Surrogate-model predictions

ML-predicted hybrid DFT (HSE06) gives the As–Sb complex (AsZr–SbZr) in ordered Hf0.5Zr0.5O2 (Pc, monoclinic) (ordered mixed crystal) a binding energy (positive if they attract) (As_Zr(-3) + Sb_Zr(-1) → As_Zr–Sb_Zr(-4)) of 0.08 eV.
surrogate hybrid DFT (HSE06) predicts that the In–Si complex (InLa–SiO) in hexagonal La2O3 (P-3m1, trigonal) (remark: shallow levels aren't counted) has a transition level above valence band (+2/0) of 2.97 eV.
ML-hybrid DFT (HSE06) predicts that migration of the Ta_Zn–V_Zn pair in zinc-blende ZnSe (2- charge state) has a migration barrier of 1.66 eV.
estimated DFT (r2SCAN) gives Cu migration by the interstitial mechanism in ZnS (F-43m) (zinc-blende, charge 0) a migration barrier of 0.4 eV.
ML-estimated hybrid DFT (HSE06) gives the Al–Ti complex (AlMg–TiMg) in periclase (MgO) a binding energy (positive if they attract) (Al_Mg(+1) + Ti_Mg(0) + e⁻ → Al_Mg–Ti_Mg(0)) of 0.14 eV.
estimated hybrid DFT (HSE06) predicts that a vacancy of N next to a vacancy of N in wurtzite GaN (P63mc) (remark: shallow levels aren't counted) has a transition level above valence band (+2/+1) of 2.4 eV.
surrogate hybrid DFT (HSE06) gives the As–Se complex (AsO–SeO) in tetragonal rutile SnO2 (remark: shallow levels aren't counted) a transition level above valence band (+1/0) of 2.1 eV.
ML-estimated hybrid DFT (HSE06) gives the Ba–In complex (BaHf–InSi) in hafnon (HfSiO4) a binding energy (positive if they attract) (Fermi level at the valence band's top) of 0.18 eV.
ML-hybrid DFT (HSE06) gives the Na–Na complex (Na_i–Na_i) in zinc-blende Si0.5Ge0.5 (ordered mixed crystal) a binding energy (positive if they attract) (Na_i(+1) + Na_i(+1) + 2 e⁻ → Na_i–Na_i(0)) of 0.04 eV.
ML-estimated hybrid DFT (HSE06) predicts that vanadium diffusing interstitially in cuprite Cu2O (2+ charge state) has a migration barrier of 0.79 eV.
surrogate hybrid DFT (HSE06) gives the K–Mg complex (KGa–MgZn) in Ga1 In1 O4 Zn1 (P2/m, monoclinic) (ordered mixed crystal) a binding energy (positive if they attract) (between neutral defects) of 0.11 eV.
ML-hybrid DFT (HSE06) predicts that F on Si's site next to interstitial Na in diamond cubic Si (Fd-3m) (remark: shallow levels aren't counted) has a transition level above valence band (+1/0) of 0.5 eV.
ML-predicted hybrid DFT (HSE06) gives Cl on C's site next to interstitial K in 3C-SiC (F-43m) (remark: shallow levels aren't counted) a transition level above valence band (+4/+3) of 0.78 eV.
ML-DFT (r2SCAN) predicts that migration of the Te_O–V_O pair in wurtzite ZnO (2+ charge state) has a migration barrier of 2.08 eV.
ML-hybrid DFT (HSE06) predicts that the C–La complex (CN–LaAl) in wurtzite AlN (P6_3mc, hexagonal) (remark: shallow levels aren't counted) has a transition level above valence band (+1/0) of 0.96 eV.
surrogate hybrid DFT (HSE06) predicts that W diffusing interstitially in bixbyite Sc2O3 (6+ charge state) has a migration barrier of 2.31 eV.
ML-predicted hybrid DFT (HSE06) predicts that the Fe–H complex (Fe_i–H_i) in romarchite (SnO) has a binding energy (positive if they attract) (Fe_i(+2) + H_i(+1) → Fe_i–H_i(+3)) of -0.19 eV.
ML-estimated hybrid DFT (HSE06) predicts that Ba on Hf's site next to K on Hf's site in monoclinic HfO2 (P21/c) (remark: shallow levels aren't counted) has a transition level above valence band (0/-1) of 0.97 eV.
estimated hybrid DFT (HSE06) predicts that Be diffusing interstitially in zinc-blende CdTe (2+ charge state) has a migration barrier of 0.71 eV.
ML-hybrid DFT (HSE06) gives F on As's site next to Ta on B's site in cubic BAs (F-43m) a binding energy (positive if they attract) (F_As(-1) + Ta_B(0) → F_As–Ta_B(-1)) of 2.82 eV.
ML-predicted hybrid DFT (HSE06) gives the Cu–Se complex (CuSi–SeO) in low quartz (SiO2) a binding energy (positive if they attract) (Cu_Si(0) + Se_O(0) → Cu_Si–Se_O(0)) of 4.54 eV.
ML-hybrid DFT (HSE06) gives the Si–K complex (Si_Y–K_i) in cubic Y2O3 (remark: shallow levels aren't counted) a transition level above valence band (+2/0) of 4.39 eV.
ML-hybrid DFT (HSE06) gives the Sn–Y complex (SnZr–YZr) in monoclinic ZrO2 (P2_1/c, monoclinic) (remark: shallow levels aren't counted) a transition level above valence band (+1/0) of 0.36 eV.
ML-hybrid DFT (HSE06) predicts that Cl on S's site next to interstitial N in 2H-MoS2 (P63/mmc) has a binding energy (positive if they attract) (Fermi level at the valence band's top) of -0.24 eV.
surrogate hybrid DFT (HSE06) gives the C–S complex (CSi–SN) in β-Si3N4 a binding energy (positive if they attract) (C_Si(-2) + S_N(+1) → C_Si–S_N(-1)) of 3.85 eV.
ML-predicted hybrid DFT (HSE06) gives the B–P complex (BZr–PSi) in zircon-type ZrSiO4 a binding energy (positive if they attract) (B_Zr(+1) + P_Si(+1) → B_Zr–P_Si(+2)) of 0.14 eV.
ML-hybrid DFT (HSE06) predicts that the Mg–Be complex (Mg_W–Be_i) in 2H-WS2 has a binding energy (positive if they attract) (Mg_W(-3) + Be_i(+1) → Mg_W–Be_i(-2)) of 2.17 eV.
estimated DFT (r2SCAN) gives Ge migration by the interstitial mechanism in Al2O3 (R-3c) (corundum, charge -2) a migration barrier of 1.77 eV.
ML-predicted hybrid DFT (HSE06) gives the Ca–Nb complex (CaGa–NbGa) in β-Ga2O3 (remark: shallow levels aren't counted) a transition level above valence band (0/-1) of 4.02 eV.
estimated hybrid DFT (HSE06) gives migration of the I_O–V_O pair in bixbyite In2O3 (1+ charge state) a migration barrier of 3.2 eV.
ML-estimated DFT (r2SCAN) gives C migration by the vacancy mechanism in AlAs (F-43m) (zinc-blende, on As's site, paired with a vacancy of As, charge +2) a migration barrier of 2.31 eV.
ML-hybrid DFT (HSE06) gives the Re–Zn complex (ReIn–ZnIn) in CuAu-I ordered In0.5Ga0.5As (P-4m2, tetragonal) (ordered mixed crystal) a binding energy (positive if they attract) (between neutral defects) of 0.8 eV.